KTaO3/PbZr0.5Hf0.5O3 interface, strained to LaInO3 (001) | an ML model of a dielectric-dependent hybrid + spin-orbit coupling (remark: this method failed a lab check) | hole barrier from the first layer into the second layer: -0.72 eV
ordered Sn0.25Ge0.25Si0.5 [No. 2] | ML-r²SCAN | bulk modulus: 71 GPa
largely disordered Ni3Ba deposited on a-HfO2 | ML-r²SCAN (remark: a learned potential made the glass; this method failed a lab check) | effective work function: 3.48 eV
Sr3LaCa4O12 [No. 10] | ML-r²SCAN | bulk modulus: 95 GPa
OsY15P64 [No. 5] | ML-r²SCAN | bulk modulus: 73 GPa
Pd5Sn2 (010) surface [No. 72] | ML-r²SCAN | work function φ: 4.61 eV
1L GeSe/Sb(0001) interface | ML-r²SCAN+rVV10 with HSE06 band edges (remark: this method failed a lab check) | Schottky barrier to the conduction band: 1.05 eV
BeCu2(SeO3)2Cl2 (001) surface [No. 4], from the bulk band edges | ML-r²SCAN | ionization potential: 7.04 eV
H8N2Se [No. 109], interstitial H | ML-HSE (remark: further charges may be stable) | (+/0) level relative to the valence band maximum: 2.60 eV
Y7HoZr7Al2Ni8 [No. 156] | ML-r²SCAN | intrinsic resistivity at 300 K: 172 μΩ cm
glassy Sn15.8In10.3Hf5.5Mg5.1O63.2 | ML-r²SCAN+rVV10 (remark: a learned potential made the glass) | energy of formation from the elements: -2.22 eV atom⁻¹
TeIr3 [No. 59] | ML-r²SCAN | intraband plasma frequency: 3.85 eV
CdBiF5 [Pbcm] | ML-r²SCAN+rVV10 | CBM effective mass: 0.76 m₀
Ni(001)/Ti-ended Ti5Si3(10−11) (Mn5Si3 structure) | ML-r²SCAN+rVV10 (remark: this method failed a lab check) | ideal work of separation (W_sep): 4.57 J m-2
amorphous Bi44Nb35Al21 oxide | ML-r²SCAN (remark: a learned potential made the glass) | static dielectric constant: 22.7
Cr3C2(001)/ZrSi2(010) junction, coincidence cell 3 | ML-r²SCAN+rVV10 (remark: this method failed a lab check) | separation work: 4.70 J m-2
Y6P3Se2S [No. 12], neutral P vacancy defect, P-rich | ML-r²SCAN+rVV10 | energy of formation: 4.53 eV
MnMgTiO4 [No. 63], Ti vacancy defect, in the growth that favours it most | ML-r²SCAN with HSE06 band edges (remark: further charges may be stable) | formation energy for EF in the middle of the band gap: 2.26 eV
Nb2ReSi (100) surface [No. 86] | ML-r²SCAN | work function φ: 4.35 eV
Al2Hg3Te4S2 [No. 5] | ML-r²SCAN | CBM effective mass: 0.158 m₀
glassy La23.8Si10.8Bi8.7O29.5N27.2 | ML-r²SCAN+rVV10 (remark: a learned potential made the glass) | density: 6.11 g/cc
Pd3Pb on ZnSe(110) | ML-r²SCAN | interfacial energy per unit area (γ_int): 0.82 J m-2
Fm-3m VN(100) on Pmc21 ScAlN2(110) [wurtzite (10-10)] | ML-r²SCAN+rVV10 with HSE06 band edges (remark: this method failed a lab check) | Schottky barrier to the conduction band: 1.94 eV
glassy Si23.2Ga11Ca5.1O46.1N14.6 | ML-r²SCAN (remark: a learned potential made the glass) | static dielectric constant: 8.0
Ag2GaAlSe4 [No. 82] | ML-r²SCANh | εs: 8.9
LuMoC2 [R-3m] | ML-r²SCAN | bulk modulus: 242 GPa
Sr5Hf3In2O14 [No. 4] | an ML model of an optimally tuned hybrid with spin-orbit coupling | predicted E_gap: 6.23 eV
glassy WAsTeSe (atomic ratio W:As:Te:Se = 35:5:45:15) | ML-r²SCAN (remark: a learned potential made the glass) | static dielectric constant: 17.5
SrTiO3/CaZr0.25Ti0.75O3 interface, strained to LSAT (001) | an ML model of a dielectric-dependent hybrid + spin-orbit coupling (remark: this method failed a lab check) | hole barrier from the first layer into the second layer: 0.39 eV
monolayer InSe on TaC(100) | ML-r²SCAN+rVV10 | unrelaxed interfacial cleavage energy: 0.57 J m-2
MgMn4CuF12 [No. 139] | ML-r²SCAN | modulus of elasticity in shear: 34.0 GPa
AlHf3N2 [P63/mmc], neutral N vacancy, N-rich | ML-r²SCAN | energy of formation: 3.85 eV